Estimates, from a fitted model

For each compound: ML-estimated room-temperature thermal conductivity [W/(m K)]; ML-estimated Debye temperature [K]; ML-estimated bulk modulus B [gigapascals]; ML-estimated shear modulus [GPa]
LiMg2AlGeSe6: 1.35 250 35.8 19
BaAl2GeS6: 1.01 290 38.4 21
CuK2S2: 1.35 250 27.6 13
Lu3Ga5O12: 7.4 510 183 90
LaCdGeAs3: 1.55 240 65 30
monoclinic Bi4Cl2O5 (space group P2_1): 1.08 190 39.7 21
Nb2In4Te7: 0.71 150 27.5 16
tetragonal Hg(GaTe2)2 (space group I-4): 1.23 180 32.4 18
Ca6GeTe8: 0.88 210 34.7 19
SrTiBr6: 0.59 140 17.1 8
Sr3N2: 2.41 290 61 27
Si0.6Ge0.4O2: 7.2 480 44.2 38
Cr1.11CuSn0.89S4: 1.33 310 78 35
Cd3CoLa6O13: 1.90 340 123 46
La3BO6: 2.81 380 126 47
InLi3Sb2: 3.41 270 34.0 24